According to ML-r²SCAN, LaZn on top of ZnTe(110) has an interface energy of -1.38 J/m².
At the ML-r²SCAN level, ZrOs2 on AlP(001) shows an interface energy of 0.65 J/m².
According to ML-r²SCAN, LaTe on 3C-SiC(110) has an interface energy of 2.13 J/m².
According to ML-r²SCAN, V3Ir on top of O-terminated diamond(001) has an interface energy of -3.14 J/m².
According to ML-r²SCAN, Zr5Pb3 on Ge(111) has an interface energy of -0.34 J/m².
At the ML-r²SCAN level, PtBi2 on top of Si(001) shows an interface energy of 0.48 J/m².
At the ML-r²SCAN level, Yb3Si5 on CdZnTe2(001) shows an interface energy of 0.08 J/m².
According to ML-r²SCAN, GdSi2 on top of 4H-SiC(000-1) has an interface energy of 1.50 J/m².
At the ML-r²SCAN level, Ca on top of InAlAs2(001) shows an interface energy of -3.00 J/m².
According to ML-r²SCAN, Ca2N on Si(001), with segregated Ge has an interface energy of -0.05 J/m².
According to ML-r²SCAN, HfSn on top of Ge(110) has an interface energy of 0.31 J/m².
At the ML-r²SCAN level, AgZn on top of AlN(10-10) shows an interface energy of 1.88 J/m².
According to ML-r²SCAN, Fe3Si on Si(110) has an interface energy of 2.14 J/m².
At the ML-r²SCAN level, LaRh3 on InAlAs2(001) shows an interface energy of -0.39 J/m².
According to ML-r²SCAN, Rh3Se8 on top of BAs(001) has an interface energy of 0.59 J/m².
According to ML-r²SCAN, Pt2Ge on O-terminated diamond(110) has an interface energy of 1.89 J/m².